Estimates from a network trained on simulations for materials that may not exist (not calculations)

## Fm3̄m LiH(100) contacted by P6₃/mmc C(0001)
ML-r²SCAN+rVV10 with HSE06 band edges results
remark: this method failed a lab check
electron barrier: 3.21 eV

## CaBa₂B₆O₁₂(101̄4) surface (R3̄c), from the bulk band edges
ML-r2SCAN results
ionization energy: 6.69 eV